Estimated by a model fitted to DFT

Within estimated HSE06 hybrid DFT, cobalt at an interstitial site adjacent to vanadium replacing silicon in 4H-SiC (P6$_{3}$mc) is found to have a binding energy of the complex (($\mathrm{vanadium_{Si}}$–$\mathrm{Co_{i}}$)′ from $\mathrm{vanadium_{Si}}$′ + $\mathrm{Co_{i}}^{×}$, energy cost of separating the pair) of 0.97 eV.
Within surrogate r2SCAN, the F_Te–V_Te complex in the +3 charge state in CdTe (F-43m) (zinc-blende) is found to have a long-range migration barrier of 1.1 eV.
A nearest-neighbor pair of Sc at a Zn site and Cl at a Te site in cubic ZnTe was studied in estimated HSE06, where its charge-conserving binding energy for Cl_Te(+1) + Sc_Zn(+1) → Cl_Te–Sc_Zn(+2) equals 0.01 eV.
Within ML-predicted HSE06, one In atom in place of a host Al atom adjacent to substitutional Cu on the Al site in α-Al2O3 is found to have a fixed-charge binding energy (q = -2) of 0.16 eV.
The interstitial S atom in charge state +2 in GeO2 (rutile) was studied in surrogate HSE06, where its migration barrier equals 1.28 eV.
A complex of a fluorine atom occupying an oxygen site and an O_N substitution in orthorhombic Si2N2O was studied in ML-predicted HSE06 (remark: shallow levels aren't counted), where its energy of the +2/0 transition below the conduction band bottom equals 3.92 eV.
The Li interstitial next to a vacancy left by a missing O atom in α-quartz SiO2 was studied in ML-estimated HSE06, where its neutral complex dissociation energy equals 1.42 eV.
Within surrogate HSE06, the Cr_i-F_i pair in m-ZrO2 (remark: shallow levels aren't counted) is found to have an energy of the +2/+1 transition above the valence band top of 2.15 eV.